formula	space group	theory	result
Y2TaInFe5Pt9	I4/mmm, tetragonal	ML-r2SCAN meta-GGA	bulk-to-shear modulus ratio 2.6
Ag2MnSrS4	C2	ML-r2SCAN meta-GGA	vibrational contribution to the free energy at 298 K -38 meV per atom
Sc5GeTe5	C2/m, monoclinic	ML-r2SCAN meta-GGA	ε2^inter(2 eV) 10
K4NaFe2CoCl13	C2/m, monoclinic	ML-r2SCAN+U+rVV10	mh* (DOS) 4 m₀
Y6In2Ru14Rh8Au7	P4/mmm, tetragonal	ML-r2SCAN meta-GGA	average interband ε₂ between 800 and 2500 nm 55
Cu10SbPS12	C2/m	ML-r2SCAN meta-GGA	vF,rms 2.1 ×10⁵ m/s
Sr2GdO4	I4/mmm, tetragonal	ML-r2SCAN meta-GGA	average interband ε₂ between 800 and 2500 nm 6
Ca4AlCuW2O12	P21, monoclinic	ML-r2SCAN meta-GGA	Poisson's ratio (μ) 0.29